| Crystal | Symmetry | System | Functional | CBM effective mass [mₑ] |
|---|---|---|---|---|
| Li2SrAl2O2N2 | P42/m | - | ML-r2SCAN | 0.53 |
| Ca₃K₂Br₈ | No. 218 | - | ML-r2SCAN+rVV10 | 0.41 |
| InKAsH | No. 160 | - | ML-r2SCAN+rVV10 | 0.135 |
| HoBr₂F | No. 63 | - | ML-r2SCAN+rVV10 | 0.97 |
| N₃₂H₁₈Br₄ | No. 2 | - | ML-r2SCAN+rVV10 | 11.2 |
| Ac₃TlO₆ | No. 206 | carriers: electrons | ML-HSE06 with spin-orbit coupling where it matters, over all directions | 0.44 |
| Ga₉Mg₃Si₁₂As₁₁ | No. 19 | - | ML-HSE06 + spin-orbit coupling | 0.36 |
| MoCu₂Te₄ | No. 217 | - | ML-r2SCAN | 1.23 |
| K2Ni2PtS4 | Fmmm | - | ML-r2SCAN | 1.25 |
| BaMgPH | P3m1 | - | ML-r2SCAN+rVV10 | 0.51 |
| Cd₂Sc₃Ca₆Br₃O₁₁ | No. 1 | - | ML-r2SCAN | 0.56 |
| TaNa₃Te₄ | No. 215 | - | ML-r2SCAN+rVV10 | 1.76 |